Surrogate-model predictions

compound	case	method	remark	(2+/1+) CTL above the VBM [eV]
w-aluminum nitride	tungsten–cobalt complex (W(Al)–Co(i))	estimated HSE06	shallow levels aren't counted	3.06